Machine-learning estimates, not calculations

ML-predicted HSE06 predicts that one F atom in place of a host Si atom directly beside the Be interstitial in 4H-SiC in P63mc has an association energy for F_Si(0) + Be_i(0) → F_Si–Be_i(0) of 3.8 eV. ML-HSE06 gives Ga on the Zr sublattice with an interstitial Zr atom as its nearest neighbour in monoclinic ZrO2 in P21/c a charge-neutral pair binding energy of 5.14 eV. ML-estimated HSE06 gives Mo substituting for Ga paired with interstitial Cr in beta-Ga2O3 in C2/m a binding energy (attraction positive) for Mo_Ga(+1) + Cr_i(+2) → Mo_Ga–Cr_i(+3) of -0.65 eV. surrogate HSE06 predicts that Re on Al's site next to interstitial H in alpha-Al2O3 in R-3c (remark: shallow levels aren't counted) has a -1/-2 thermodynamic level (from VBM) of 7.31 eV. ML-predicted HSE06 gives the nearest-neighbour pair of one N atom in place of a host O atom and one N atom in place of a host O atom in monoclinic HfO2 a binding energy for N_O(-1) + N_O(+2) → N_O–N_O(+1) of 2.34 eV. surrogate HSE06 predicts that the Co_i-H_i complex in silicon has a binding energy associated with Co_i(+1) + H_i(-1) → Co_i–H_i(0) of 1.27 eV. ML-HSE06 predicts that the Ge_Ga-Si_Ga complex in ZB GaAs has a neutral complex dissociation energy of -0.29 eV. estimated HSE06 gives F on N's site next to N on Ga's site in wurtzite GaN (remark: shallow levels aren't counted) a +1/0 charge-state transition energy above the VBM of 2.66 eV.